ML-r2SCAN with HSE06 band edges gives Zr(Ca) in tilasite (CaMg(AsO4)F) (under the most favorable growth conditions for the defect) (remark: further charges may be stable) a formation energy at the VBM for charge state -1 of 8.64 eV. ML-r2SCAN with HSE06 band edges predicts that Ni(In) in CuMg2InS4 (space group No. 121) (under the most favorable growth conditions for the defect) (remark: further charges may be stable) has a formation energy at the VBM for charge state -1 of 2.05 eV. ML-r2SCAN with HSE06 band edges gives H(i) in ordered GaAs0.25P0.75 (space group No. 215) (under the most favorable growth conditions for the defect) (remark: further charges may be stable) a formation energy at the VBM for charge state -1 of 3.46 eV. ML-r2SCAN with HSE06 band edges predicts that N on O's site in NaZnPO4 (space group P21/c) (in the growth that favours it most) (remark: further charges may be stable) has a formation energy at the VBM for charge state -1 of 5.32 eV.